None of the values below was calculated or measured; each is a machine-learned estimate of what the named method would yield. Some random noise has been added.

At the surrogate HSE06 level, the binding energy (positive if they attract) (between neutral defects) for the Cu interstitial next to the Ta interstitial in rutile GeO2 (P4_2/mnm) is 0.2 eV.
Based on surrogate HSE06, the complex binding energy (neutral pair from neutral constituents, energy cost of separating the pair) for Se on O's site next to interstitial Hf in alpha-quartz GeO2 (P3121) is estimated at about -1.21 eV.
[surrogate r²SCAN] The minimum segregation energy (interface minus semiconductor interior, at the most favourable site) for the C_Si substitutional defect at the plane of contact between Ga (α-gallium) and Si(111) (remark: an idealized interface) is -0.2 eV.
Modelling a vacancy of As next to C on As's site in cubic BAs (F-43m) with surrogate HSE06, one finds that the pairing energy (neutral defects, > 0 is attractive) is 0.68 eV.
For a system consisting of PtCoO2(01-12) covered first with an amount of chlorine equivalent to 2/3 ML and then with TiAl(101) (remark: this method has passed no lab check, and failed one on pairs that react), the surrogate r²SCAN+rVV10 relaxed separation work is 0.7 J m-2.
Surrogate HSE06 predicts the binding energy (positive if they attract) (between neutral defects) for a boron self-interstitial adjacent to boron-site phosphorus in hexagonal BN to be 3.6 eV.
The trap binding energy (last interstitial only, all species neutral, positive if trapped) that surrogate HSE06 assigns to one manganese atom in an interstitial position bound to the dopant-decorated vacancy B2V in Ge is about 4.2 eV.
The film-substrate work of separation (including relaxation, with the impurity remaining on the surface where it is more stable) obtained with surrogate r²SCAN for the La(111)/Al-terminated Ti3AlC2(0001) interface with a sheet density of 1.2e15 sulfur atoms per cm² (remark: not checked against measurements) is 0.1 J m-2.
The predicted interfacial work of separation for the interface between In(101) and Ta2O5(111) containing an amount of boron equivalent to 0.80 ML (remark: not checked against measurements), using surrogate r²SCAN, is 0.75 J m-2.
Q: What is the surrogate r²SCAN interfacial dopant segregation energy for the gold interstitial at the interface of Si(001) with an overlayer of YGe (CrB type) (remark: an idealized interface)? A: -2.46 eV.
System: a defect pair of In-site Pt and In-site Bi (Pt_In–Bi_In) in cubic In2O3; functional: surrogate HSE06; binding energy (positive if they attract) (between neutral defects): 0.0 eV.
Going by surrogate HSE06, the binding energy (positive if they attract) (between neutral defects) for an interstitial H atom next to an interstitial Cl atom in germanium (Ge) should be about 0.8 eV.
If you need the association energy (> 0 is attractive) for neutral defects for the complex formed by a substitutional bromine dopant and a substitutional chlorine dopant (Br_Ge–Cl_Ge) in Ge, surrogate HSE06 gives 2.3 eV.
For the Pt(111)/CeO2(111) boundary decorated with 13.5 phosphorus atoms per square nanometre (remark: not checked against measurements), surrogate r²SCAN gives the relaxed separation energy per unit area as 0.7 J m-2.
With exchange and correlation described by surrogate r²SCAN, the solute segregation energy (energy with the dopant at its preferred interface site less that with it in the semiconductor) for the P_Si substitutional defect at the boundary between Si(110) and a film of NbGe2 (CrSi2 type) (remark: an idealized interface) is about -0.85 eV.
